Crystal; Space group; System; Functional; Remark; Result
NaTmS2(10-14) [R-3m] with a BaTiO3(11-20) [R3m] overlayer; -; -; ML-r2SCAN+rVV10 with HSE06 band edges; 4f levels left out; valence offset (film less substrate) -2.30 eV
GaZn2Au2; #59; (013) face; ML-RPBE; -; adsorption energy of Cl by RPBE -0.76 eV
SrAgPdF6; P-31c; -; ML-r2SCAN+U; -; shear modulus 11.9 GPa
Mo(110)/TaN-terminated TaN(11−21) (ε-TaN structure); -; -; ML-r2SCAN+rVV10; this method failed a lab check; work of separation 3.89 J/m²